Compound, Symmetry, Theory, Plasma frequency [eV]
Ba6Cu6MgPu3Si2, C2/m, ML-DFT-r2SCAN, 1.28
InIr12P8Y, P4mm, ML-DFT-r2SCAN, 3.05
Y5Co3, I4/mcm, ML-DFT-r2SCAN, 1.65
AgF2Ni, P-1, ML-r2SCAN+U, 3.59
Au3Cd7CsIn13, Pm-3m, ML-DFT-r2SCAN, 4.56
Ga6ScZr, P4/mmm, ML-DFT-r2SCAN, 6.19
AsCuO6Rh, P-31c, ML-r2SCAN+U, 1.28
Ag4CoY5, P4/mmm, ML-DFT-r2SCAN, 4.05